Output of a DFT surrogate for possibly hypothetical materials (not calculations):

Co2IrGa3 (P4/mmm)
functional: ML-DFT (r2SCAN)
estimated band gap: 0.00 eV

Ga3AlSc (No. 221), (110)-oriented surface
functional: ML-RPBE
adsorption energy of CO by RPBE: -0.78 eV

Gd2TeO6 (P21/c)
functional: ML-hybrid DFT (HSE06)
electronic permittivity: 3.59

LaYTi2O6 (P-1)
functional: ML-DFT (r2SCAN)
remark: without LO-TO splitting
top optical phonon: 664 cm⁻¹

BaZn2P2O8 (No. 14), point defect N_O
functional: ML-hybrid DFT (HSE06)
remark: further charges may be stable
transition level above valence band (0/-1): 2.87 eV

Sr3Al on amorphous HfSiO4
functional: ML-DFT (r2SCAN)
remark: a learned potential made the glass
unrelaxed work of separation: 2.59 J/m²

Nb6PdPt (Pm-3), (210) surface
functional: ML-DFT (r2SCAN)
work function: 4.11 eV

PtGe2S4 (No. 87)
functional: ML-HSE06+D3
estimated band gap: 1.88 eV

Y2C (Fd-3m), (100) surface
functional: ML-RPBE
adsorption energy of H by RPBE: -0.97 eV

SnTlPTeSe2 (No. 14)
functional: ML-DFT (r2SCAN)
estimated band gap: 1.10 eV

Ru9Ga9BeHf5Na3 (No. 6)
functional: ML-DFT (r2SCAN)
shear modulus: 39.1 GPa

Sr2NiO3 (Immm)
functional: ML-r2SCANh
electronic permittivity: 4.29

Li6YAsIr2O11 (No. 13)
functional: ML-hybrid DFT (HSE06)
electronic permittivity: 4.51

BaSr2Al6Te3S18 (P-1)
functional: ML-DFT (r2SCAN)
remark: without LO-TO splitting
top optical phonon: 520 cm⁻¹

BaCu2(AsO4)2 (Cc)
functional: ML-DFT (r2SCAN)
static permittivity: 10.7

FeYCaO4 (No. 1)
functional: ML-DFT (r2SCAN)
shear modulus: 72 GPa

Sr2CS4 (No. 14), point defect F_S
functional: ML-r2SCAN with HSE06 band edges
remark: further charges may be stable
transition level above valence band (+1/0): 1.69 eV

Sb2O3(100)/Ag(001) interface
functional: ML-r2SCAN+rVV10
remark: this method failed a lab check
work of separation: 0.38 J/m²

Ti2TaSi (Cmcm), (130) surface
functional: ML-DFT (r2SCAN)
work function: 4.25 eV

P-3m1 ZrTe2(0001) on Fd-3m Ge(111)
functional: ML-r2SCAN+rVV10 with HSE06 band edges
remark: this method failed a lab check
electron barrier: 0.57 eV

Au2CoOs (No. 136), (111)-oriented surface
functional: ML-r2SCAN+rVV10
work function: 5.06 eV

bcc chromium metal, dilute-limit Ag incorporation
functional: ML-DFT (r2SCAN)
heat of solution from its element: 1.91 eV

Bi3Te4O10Br5 (C2/m)
functional: ML-r2SCAN+rVV10
mean electron mass: 0.71 electron masses

AcGdGe2O7 (No. 74), point defect V_O (q = 0), at the O-rich extreme
functional: ML-DFT (r2SCAN)
defect formation energy: 4.88 eV